| formula | space group | method | net spin moment [Bohr magnetons per atom] |
|---|---|---|---|
| Li₃Pt₂Ga₄ | P3̄m1 | ML-DFT-r2SCAN | 0.000 |
| W₃Sn | P4/nmm | ML-DFT-r2SCAN | 0.000 |
| Fr₅GeO₃(NH)(NH₂) | C2/m | ML-DFT-r2SCAN | 0.000 |
| Ni2IrGe | Cmc21 | ML-DFT-r2SCAN | 0.188 |
| Mn₅Al₃Ge₂ | Cmcm | ML-DFT-r2SCAN | 0.001 |
| NiHg₄S₅ | R3m | ML-r2SCAN+rVV10 | 0.000 |
| PtRh₃Fe₃P₄ | P1 | ML-DFT-r2SCAN | 0.001 |
| In₄SnS₇ | Pmn2₁ | ML-r2SCAN+rVV10 | 0.000 |